Machine-learning estimates, not calculations

Cu(001) on a ZrO2(111) (baddeleyite type) substrate
functional: ML-r2SCAN+rVV10
remark: this method failed a lab check: a work of adhesion's change between two substrates
interface separation energy: 1 J/m²

I4/mcm Hf2Ge(101)/Cc Cu2SnS3(010) junction
functional: ML-r2SCAN+rVV10
remark: this method failed a lab check: work of separation
work of separation per unit area: 2.6 J/m²

P21212 As2SO6(001)/Cmc21 Mg2PN3(100) junction
functional: ML-r2SCAN+rVV10
work of separation per unit area: 0.7 J/m²

P-6m2 ZrTe(10-10)/Fm-3m LiCl(100) junction
functional: ML-r2SCAN+rVV10
remark: this method failed a lab check: work of separation
work of separation per unit area: 0.2 J/m²

P63/mmc Ta2GaC(0001) on R-3m Ba3Nb2O8(0001)
functional: ML-r2SCAN+rVV10
remark: this method failed a lab check: work of separation
work of separation per unit area: 0.6 J/m²

P2/c MgWO4(110)/I-43d Bi4Si3O12(110) junction
functional: ML-r2SCAN+rVV10
work of separation per unit area: 1 J/m²

P4/mmm TiAlN2(001) [rock salt (100)]/Pnma GeSe(100) junction
functional: ML-r2SCAN+rVV10
remark: this method failed a lab check: work of separation
work of separation per unit area: 1.3 J/m²

R32 Ni3Se2(10-11)/Pm-3m ScAl3(100) junction
functional: ML-r2SCAN+rVV10
work of separation per unit area: 2.3 J/m²